These calculated values have been blurred a little, so none is exact

Calculations on substitutional nitrogen on the silicon sublattice beside aluminum on the silicon site in diamond cubic Si in Fd-3m with approximate HSE06 (remark: at or just beyond a band edge in HSE06) yield an energy of the -1/-2 transition below the conduction band bottom of 0.03 eV. Calculations on diffusing As interstitials in the +5 charge state in HfZrO4 in Pc (ordered ferroelectric) with approximate r2SCAN yield an energy barrier for diffusion (excluding formation) (along [1 0 0]) of 2.45 eV. With approximate HSE06, we obtain for Si on Hf's site next to Ta on Hf's site in monoclinic HfO2 a fixed-charge binding energy (q = 0) of 0.03 eV. Calculations on substitutional Zn on the Ga sublattice diffusing with a Ga vacancy, q = -4 in Ga2O3 in C2/m (β-phase) with approximate r2SCAN (remark: The guest and the vacancy have formal charges of one sign, so they may repel, and be kept together only by the definition) yield a migration barrier (along [0 0 1]) of 2.24 eV. With approximate r2SCAN, we obtain for the interstitial Cl atom with charge -1 in Al2O3 in R-3c (corundum) (remark: In r2SCAN a form with the displaced host atom further from the guest, or the host further rearranged, lies up to 0.2 eV below the lowest compact form; The r2SCAN search in 270 sites also met a path whose top is at only about 0.8 eV) a long-range migration barrier (in all three dimensions) of 1.64 eV. With approximate HSE06, we obtain for substitutional nitrogen on the oxygen sublattice next to a vacancy on the oxygen site in α-quartz GeO2 in P3121 (remark: N_O–v_O(+2) has rearranged away from the named sites; a lower state of N_O–v_O(+2) may be missing) a binding energy of the +2 complex of 0.35 eV. Calculations on the interstitial Hf atom carrying total charge +4 in GaN in P63mc (wurtzite) with approximate r2SCAN (remark: In r2SCAN a form with the displaced host atom further from the guest, or the host further rearranged, lies up to 0.2 eV below the lowest compact form) yield a rate-limiting migration barrier (within the (0 0 1) plane) of 1.8 eV. Calculations on the Ca_Al-S_N complex in wurtzite AlN with approximate HSE06 yield a reaction energy gain for Ca_Al(+1) + S_N(+1) → Ca_Al–S_N(+2) of -0.07 eV. With approximate HSE06, we obtain for O on C's site next to a vacancy of C in 3C-SiC a binding energy (positive if they attract) (O_C(+2) + v_C(0) → O_C–v_C(+2)) of 1.25 eV. With approximate HSE06, we obtain for a nearest-neighbor pair of a missing oxygen atom and nitrogen at an oxygen site in sinoite (Si2N2O) a (+2/+1) level measured from the valence band maximum of 0.62 eV. With approximate HSE06, we obtain for Sn substituting for C and the Ge-on-C substitution on neighbouring sites in C in Fd-3m (remark: Ge_C–Sn_C(0) may not be converged) a fixed-charge binding energy for Ge_C(0) + Sn_C(0) → Ge_C–Sn_C(0) of -3.44 eV. Calculations on Be on In's site next to Se on P's site in zinc-blende InP with approximate HSE06 yield a pair binding energy for a Fermi level at the valence band's top of 0.54 eV.